compound & symmetry & method & static dielectric constant \\
\hline
Cd$_{2}$MgTe$_{3}$ & Cmc2$_{1}$, no. 36 & ML-r²SCANh & 9 \\
CuGa$_{5}$Te$_{8}$ & C2, no. 5 & ML-r²SCAN and r²SCAN+rVV10 & 13 \\
Bi$_{3}$LuO$_{6}$ & P31c, no. 159 & ML-r²SCANh & 34 \\
Cl$_{2}$Cs$_{2}$F$_{2}$O$_{6}$Pb & I4$_{1}$/amd, no. 141 & ML-DFT-r2SCAN & 10 \\
RbCo(HCO$_{2}$)$_{3}$ & R3m, no. 160 & ML-r²SCAN+U and HSE06 & 5.0 \\
B$_{6}$Ba$_{2}$O$_{12}$Sr & R$\bar{3}$, no. 148 & ML-DFT-r2SCAN & 7 \\
FeO$_{6}$SnYZn & Pc, no. 7 & ML-r²SCAN+U and HSE06 & 18 \\
GdKMo$_{3}$O$_{12}$Sr & P$\bar{1}$, no. 2 & ML-r²SCAN+U, with HSE06's ε∞ & 10 \\
As$_{3}$BeGe$_{3}$Hg$_{2}$P$_{3}$ & I2$_{1}$2$_{1}$2$_{1}$, no. 24 & ML-DFT-r2SCAN & 18 \\
Pb2Zr7O16 & R-3 & ML-DFT-HSE06 & 34 \\
CaGa2As2O7 & R32 & ML-r²SCAN+U and HSE06 & 8 \\
Ba$_{2}$Bi$_{4}$Nd$_{2}$O$_{11}$ & P$\bar{1}$, no. 2 & ML-r²SCAN0 & 17 \\